{"formula": "trigonal Na3YbZn2Si8Pt6", "sg": "No. 164", "xc": "ML-r2SCAN meta-GGA", "phonon-limited resistivity at 300 K [μΩ cm]": 25}
{"formula": "film of IrTe2 on c-BN(001)", "xc": "ML-r2SCAN with HSE06 band edges", "remark": "this method failed a lab check", "electron barrier [eV]": 3.4}
{"formula": "Pt3Ga on amorphous HfO2", "xc": "ML-r2SCAN meta-GGA", "remark": "a learned potential made the glass", "unrelaxed work of separation [J/m²]": 1.4}
{"formula": "Ag3NbSe2S2", "sg": "Cmm2", "case": "W on Nb's site", "xc": "ML-HSE06 hybrid DFT", "remark": "further charges may be stable", "transition level above valence band (+1/0) [eV]": 1.1}
{"formula": "orthorhombic Ru7Ga16VO56", "sg": "No. 36", "xc": "ML-HSE06 hybrid DFT", "predicted band gap [eV]": 0.7}
{"formula": "Mn4GaS3", "sg": "R-3m", "xc": "ML-r2SCAN meta-GGA", "shear modulus [GPa]": 28}
{"formula": "C12H13O9Cs", "sg": "P-1", "xc": "ML-HSE06 hybrid DFT", "predicted band gap [eV]": 4.5}
{"formula": "Ta solute in Al at 400 K", "xc": "ML-r2SCAN meta-GGA", "free energy of segregation to grain boundaries [eV]": -0.3}
{"formula": "triclinic MgBa2F6", "sg": "No. 2", "case": "(100) slab, from the bulk band edges", "xc": "ML-r2SCAN meta-GGA", "ionization energy [eV]": 7.8}
{"formula": "orthorhombic TlVO5Te", "sg": "No. 33", "case": "(010) slab", "xc": "ML-r2SCAN meta-GGA", "ionization energy [eV]": 6.4}
{"formula": "a-Ga8Se77S15", "xc": "ML-HSE06 hybrid DFT", "remark": "a learned potential made the glass", "predicted gap without tail states [eV]": 2.0}
{"formula": "RuAl(110) on Al2SiO5(101)", "xc": "ML-r2SCAN+rVV10 with HSE06 band edges", "electron barrier [eV]": 2.9}
{"formula": "TiGeO4", "sg": "P-421m", "case": "at 300 K", "xc": "ML-r2SCAN+rVV10", "isotopically pure lattice thermal conductivity [W/(m K)]": 9}
{"formula": "hexagonal SnRhEr", "sg": "No. 189", "case": "(20-21) slab", "xc": "ML-r2SCAN meta-GGA", "surface energy [J/m2]": 1.3}
{"formula": "Pt(111) on YTaO4(010) (M′-fergusonite structure)", "xc": "ML-r2SCAN+rVV10 with HSE06 band edges", "electron barrier [eV]": 1.9}
{"formula": "orthorhombic AsC2", "sg": "No. 20", "case": "(110) slab", "xc": "ML-r2SCAN meta-GGA", "surface energy [J/m2]": 0.2}